Estimated by a model fitted to DFT

At the estimated HSE06 level, a pair made of iodine on the sulfur site and the iron interstitial in 2H-tungsten(IV) sulfide shows an Eb (Fermi level in the middle of the gap, energy released on pairing) of -0.54 eV. According to ML-HSE06, Ga on Ti's site next to Y on Ti's site in anatase TiO2 in I41/amd has an Eb (Ga_Ti⁻ + Y_Ti⁺ -> (Ga_Ti–Y_Ti)⁰, energy released on pairing) of 0.57 eV. According to ML-HSE06, Sc on Sn's site next to Si on Sn's site in alpha-SnO in P4/nmm has an Eb (neutral defects, energy released on pairing) of 0.15 eV. At the estimated HSE06 level, a pair made of tin on the silicon site and yttrium on the silicon site in β-trisilicon tetranitride shows an Eb (Sn_Si⁰ + Y_Si⁻ -> (Sn_Si–Y_Si)⁻, energy released on pairing) of -0.13 eV. At the surrogate HSE06 level, Ag on Si's site next to As on Si's site in diamond cubic Si in Fd-3m shows an Eb (neutral defects, energy released on pairing) of 1.42 eV. At the estimated HSE06 level, a pair made of cadmium on the aluminum site and phosphorus on the aluminum site in rhombohedral lanthanum aluminium oxide shows an Eb (Cd_Al⁺ + P_Al²⁺ -> (Cd_Al–P_Al)³⁺, energy released on pairing) of 0.06 eV. At the surrogate HSE06 level, a pair made of iron on the zinc site and silicon on the zinc site in wurtzite zinc monoxide in P6₃mc shows an Eb (neutral defects, energy released on pairing) of 0.07 eV. At the ML-estimated HSE06 level, a pair made of carbon on the hafnium site and tantalum on the zirconium site in ordered Hf₀.₅Zr₀.₅O₂ in Pc (modeled as an ordered alloy) shows an Eb (C_Hf⁰ + Ta_Zr⁺ -> (C_Hf–Ta_Zr)⁺, energy released on pairing) of 0.55 eV. According to ML-HSE06, a pair made of a substitutional boron impurity and a substitutional silicon impurity in diamond (carbon) has an Eb (B_C⁻ + Si_C⁰ -> (B_C–Si_C)⁻, energy released on pairing) of -1.37 eV. According to surrogate HSE06, Ta on Hf's site next to Ti on Hf's site in HfO2 in Pca21 has an Eb (neutral defects, energy released on pairing) of 1.26 eV. At the estimated HSE06 level, a tellurium-vacancy complex in α-germanium shows an Eb (Te_Ge²⁺ + V_Ge³⁻ -> (Te_Ge–V_Ge)⁻, energy released on pairing) of 2.42 eV. At the surrogate HSE06 level, Ni on Ga's site next to Zn on Ga's site in zinc-blende GaAs in F-43m shows an Eb (Fermi level at the conduction band minimum, energy released on pairing) of -0.27 eV. According to estimated HSE06, a pair made of magnesium on the silicon site and the silicon vacancy in quartz (silicon(IV) oxide) in P3₂21 has an Eb (Mg_Si²⁻ + V_Si²⁻ -> (Mg_Si–V_Si)⁴⁻, energy released on pairing) of -1.12 eV. According to ML-HSE06, Ge on Si's site next to Sc on C's site in 4H-SiC in P63mc has an Eb (neutral defects, energy released on pairing) of 0.21 eV. At the ML-estimated HSE06 level, a pair made of zinc on the aluminum site and interstitial oxygen in sapphire (aluminum(III) oxide) shows an Eb (Zn_Al⁻ + Oᵢ⁰ -> (Zn_Al–Oᵢ)⁻, energy released on pairing) of 0.25 eV. At the ML-predicted HSE06 level, Zr on In's site next to interstitial Na in bixbyite In2O3 in Ia-3 shows an Eb (Zr_In⁺ + Naᵢ⁺ -> (Zr_In–Naᵢ)²⁺, energy released on pairing) of -0.33 eV.